Surrogate-model predictions

the tetragonal Pt2Si(112)/cubic TmMg(100) interface was studied in estimated r²SCAN+rVV10, where its interfacial work of separation equals 3.95 J/m2.